Surrogate-model predictions

tetragonal rutile tin(IV) oxide, nitrogen–chromium defect pair (N_O–Cr_i) by surrogate HSE06 hybrid DFT → binding energy (positive if they attract) (N_O(0) + Cr_i(+1) → N_O–Cr_i(+1)) 1.59 eV
cubic diamond (carbon), gallium–potassium defect pair (Ga_C–K_i) by ML-estimated HSE06 hybrid DFT → binding energy (positive if they attract) (Ga_C(0) + K_i(+1) → Ga_C–K_i(+1)) 0.79 eV
α-quartz SiO2 (P3221), Mg on Si's site next to interstitial Na by ML-estimated HSE06 hybrid DFT → binding energy (positive if they attract) (Fermi level at the conduction band's bottom) 0.59 eV
monoclinic hafnium zirconate (Pc), selenium–vacancy defect pair (Se_O–V_O), an ordered alloy by estimated HSE06 hybrid DFT → binding energy (positive if they attract) (Se_O(0) + v_O(0) → Se_O–v_O(0)) 0.59 eV
rutile germanium(IV) oxide, arsenic–lithium defect pair (As_Ge–Li_Ge) by estimated HSE06 hybrid DFT → binding energy (positive if they attract) (As_Ge(+1) + Li_Ge(-2) → As_Ge–Li_Ge(-1)) 1.22 eV
β-Si3N4 (P63/m), interstitial Be next to interstitial O by estimated HSE06 hybrid DFT → binding energy (positive if they attract) (Be_i(+2) + O_i(0) → Be_i–O_i(+2)) 0.61 eV
rhombohedral lanthanum aluminium oxide (R-3c), interstitial vanadium diffusion, q=+5 by surrogate r2SCAN meta-GGA → migration barrier 2.46 eV
Al2O3 (R-3c), Cr migration by the interstitial mechanism, corundum, charge +1 by surrogate r2SCAN meta-GGA → migration barrier 3.17 eV
zircon-type ZrSiO4 (I4_1/amd), interstitial arsenic (As_i) diffusion, q=+5 by surrogate r2SCAN meta-GGA → migration barrier 1.5 eV
ordered zinc-blende InGaAs2 (P-4m2), interstitial cadmium (Cd_i) diffusion, q=0 by ML-r2SCAN meta-GGA → migration barrier 0.52 eV
aluminium nitride, scandium–zirconium defect pair (Sc_Al–Zr_Al) by ML-estimated HSE06 hybrid DFT (remark: shallow levels aren't counted) → transition level above valence band (+1/0) 4.26 eV
baddeleyite-type hafnium(IV) oxide, hydrogen–potassium defect pair (H_i–K_i) by ML-HSE06 hybrid DFT → binding energy (positive if they attract) (between neutral defects) 3.44 eV
4H-carborundum (P6_3mc), selenium–fluorine defect pair (Se_C–F_i) by ML-predicted HSE06 hybrid DFT → binding energy (positive if they attract) (Fermi level at mid-gap) 1.22 eV
m-zirconium(IV) oxide, boron–titanium defect pair (B_Zr–Ti_Zr) by surrogate HSE06 hybrid DFT (remark: shallow levels aren't counted) → transition level above valence band (+3/+2) 0.25 eV
diamond-cubic Ge (Fd-3m), N on Ge's site next to P on Ge's site by estimated HSE06 hybrid DFT → binding energy (positive if they attract) (Fermi level at the valence band's top) 0.42 eV
hexagonal La2O3 (P-3m1), In on La's site next to Y on La's site by ML-HSE06 hybrid DFT (remark: shallow levels aren't counted) → transition level above valence band (+1/0) 0.54 eV
wurtzite beryllium monoxide (P6_3mc), carbon–titanium defect pair (C_O–Ti_Be) by ML-estimated HSE06 hybrid DFT → binding energy (positive if they attract) (C_O(-2) + Ti_Be(+1) → C_O–Ti_Be(-1)) 3.07 eV
gallium mononitride, carbon–lithium defect pair (C_i–Li_i) by estimated HSE06 hybrid DFT → binding energy (positive if they attract) (between neutral defects) 1.49 eV
beta-gallium sesquioxide (C2/m), arsenic–molybdenum defect pair (As_O–Mo_Ga) by ML-estimated HSE06 hybrid DFT → binding energy (positive if they attract) (between neutral defects) 1.53 eV
gallium(III) antimonide, indium–potassium defect pair (In_Ga–K_i) by ML-estimated HSE06 hybrid DFT → binding energy (positive if they attract) (Fermi level at mid-gap) 0.05 eV
alpha-tin(II) oxide (P4/nmm), strontium–tantalum defect pair (Sr_Sn–Ta_Sn) by ML-predicted HSE06 hybrid DFT → binding energy (positive if they attract) (Sr_Sn(0) + Ta_Sn(+1) → Sr_Sn–Ta_Sn(+1)) 0.05 eV
elemental silicon, bismuth–palladium defect pair (Bi_Si–Pd_Si) by ML-estimated HSE06 hybrid DFT → binding energy (positive if they attract) (Bi_Si(0) + Pd_Si(-1) → Bi_Si–Pd_Si(-1)) 0.79 eV
rutile titanium(IV) oxide (P4_2/mnm), lithium–fluorine defect pair (Li_Ti–F_i) by ML-HSE06 hybrid DFT → binding energy (positive if they attract) (between neutral defects) 0.3 eV
ordered zinc-blende SiGe (F-43m), interstitial manganese (Mn_i) diffusion, q=+3 by ML-estimated r2SCAN meta-GGA → migration barrier 0.88 eV